Estimates, from a fitted model

Lab notebook, p. 12: TeCoIn5 (space group P4/mmm), ML-estimated melting point = 834 kelvin
Lab notebook, p. 12: PrYO<sub>3</sub>, ML-estimated melting point = 2415 kelvin
Lab notebook, p. 12: Na<sub>9</sub>Bi<sub>3</sub>Cu<sub>3</sub>Mo<sub>2</sub>O<sub>18</sub>, ML-estimated melting point = 1133 kelvin
Lab notebook, p. 12: PbBr4, ML-estimated melting point = 450 kelvin
Lab notebook, p. 12: Ce<sub>7</sub>P<sub>6</sub>, ML-estimated melting point = 2388 kelvin